Estimated by a model fitted to DFT

Formula  Symmetry  System  Functional  Binding energy (positive if they attract) (Cd_Hf(-2) + N_i(-1) → Cd_Hf–N_i(-3)) [eV]
monoclinic HfO2  P21/c  nearest-neighbour pair of the Cd_Hf substitutional defect and one N atom in an interstitial position  surrogate HSE06  -0.2